## silver(I) chromate(121) [Pnnm, no. 58]
ML-RPBE results
ΔE_H (RPBE): -0.53 eV

## TiCu₃(0001) [P6₃/mmc, no. 194]
ML-RPBE results
ΔE_N (RPBE): -1.05 eV

## BaNiAs(101̄2) [P6₃/mmc, no. 194]
ML-DFT (r2SCAN) results
Ead of Cl using r²SCAN: -2.38 eV

## ordered Ga₀.₅In₀.₅As(112̄0) [R3m, no. 160]
an ML model of the study of adsorption in HSE06 (starting from r2SCAN's structures) results
CO adsorption energy (HSE06): -0.26 eV

## Sc2InC [P63/mmc], (0001) surface
ML-RPBE results
ΔE_N (RPBE): -2.11 eV

## Pb₃ScSe₄(110) [P4/mmm, no. 123]
ML-RPBE results
ΔE_H (RPBE): 0.51 eV

## AlCr₄C₄(110) [I4/m, no. 87]
ML-RPBE results
ΔE_H (RPBE): -0.41 eV

## La₂Ni₂In(201) [P4/mbm, no. 127]
ML-DFT (r2SCAN) results
Ead of H using r²SCAN: -0.70 eV

## orthorhombic perovskite DyNiO₃(101)
an ML model of the study of adsorption in HSE06+D4 (starting from r2SCAN's structures) results
energy of adsorption of fluorine from D4-corrected HSE06: 0.30 eV

## Ta₂CuZn₃Pt₂(112) [P4̄m2, no. 115]
an ML model of the study of adsorption in HSE06 (starting from r2SCAN's structures) results
CO adsorption energy (HSE06): -2.07 eV

## nickel monosilicide(111) [Pm3̄m, no. 221]
ML-DFT (r2SCAN) results
Ead of H using r²SCAN: -0.21 eV

## BeZn3Au4 [Pm-3m], (110) surface
ML-DFT (r2SCAN) results
Ead of S using r²SCAN: -1.28 eV